Calculated results with some random noise added

## monoclinic Ga2O3, vacancy on the O sublattice adjacent to Al occupying one Ga site
approximate HSE06 results
remark: Al_Ga–v_O(+2) has rearranged away from the named sites
binding energy for Al_Ga(0) + v_O(+2) → Al_Ga–v_O(+2): -0.13 eV

## cubic BN, nearest-neighbour pair of the O-on-N substitution and the N vacancy
approximate HSE06 results
remark: O_N–v_N can rearrange into a lower defect; v_N can rearrange into a lower defect
complex binding energy for total charge 0: 2.49 eV